Surrogate-model predictions

At the surrogate r2SCAN+rVV10 level, Pm-3m AuZn(111) on Fm-3m NbN(100) shows an interfacial work of separation of 1.62 J/m².